| Compound | Space group | Case | Theory | Remark | Result |
|---|---|---|---|---|---|
| amorphous Al51Cu49 oxide | - | - | ML-r²SCAN+rVV10 | a learned potential made the glass | energy of formation -2.36 eV/atom |
| glassy (Ta$_{2}$O$_{5}$)$_{0.44}$(PbO)$_{0.4}$(Bi$_{2}$O$_{3}$)$_{0.088}$(Al$_{2}$O$_{3}$)$_{0.072}$ | - | - | ML-r²SCAN+rVV10 | a learned potential made the glass | mass density ρ$_{m}$ 7.71 g/cc |
| tetragonal MgF$_{2}$(110)/tetragonal AlInAs$_{2}$(001) [zincblende (100)] heterostructure | - | - | ML-r²SCAN+rVV10 with HSE06 band edges | - | hole barrier from MgF$_{2}$ into AlInAs$_{2}$ -6.75 eV |
| Hf$_{2}$CoN | No. 87 | - | ML-DFT-r2SCAN | - | modulus of elasticity in shear 101 GPa |
| Se | R-3m | dilute Zr solute | ML-r²SCAN+rVV10 | - | solution energy E$_{sol}$ (elemental solute reference) -3.20 eV |
| orthorhombic Ag$_{3}$Sn(001)/tetragonal AlGaAs$_{2}$(001) [zincblende (100)] stack | - | - | ML-r²SCAN+rVV10 with HSE06 band edges | this method failed a lab check | φ$_{Bn}$ 1.14 eV |
| In0.875Ga0.125As/In0.75Al0.25As on GaAs(001) | - | - | ML-HSE06 + spin-orbit coupling | this method failed a lab check | electron barrier from In$_{0.875}$Ga$_{0.125}$As into In$_{0.75}$Al$_{0.25}$As 0.36 eV |
| Sr$_{4}$Sb$_{2}$BrCl | No. 10 | - | ML-r²SCAN+rVV10 | - | electron effective mass 0.40 m_e |
| LaGeTi(061) slab | No. 63 | - | ML-DFT-r2SCAN | - | specific surface energy 1.12 J/m^2 |
| ZnIn$_{3}$SnSbP$_{4}$ | No. 1 | at 300 K | ML-r²SCAN+rVV10 | - | lattice contribution to thermal conductivity in the isotopically pure limit 15.6 W/m-K |
| junction between NaTaO$_{3}$ and NaNb$_{x}$Sb$_{1-x}$O$_{3}$ (x = 0.75) (substrate: Ba$_{0.5}$Sr$_{0.5}$TiO$_{3}$(001)) | - | - | an ML model of a dielectric-dependent hybrid + spin-orbit coupling | this method failed a lab check | electron barrier from NaTaO$_{3}$ into NaNb$_{0.75}$Sb$_{0.25}$O$_{3}$ -0.64 eV |
| MgCd$_{2}$Te$_{2}$S | No. 44 | Te/Cd site exchange, charge: 0 | ML-r²SCAN+rVV10 | - | E$_{f}$ (close antisite pair) 3.76 eV |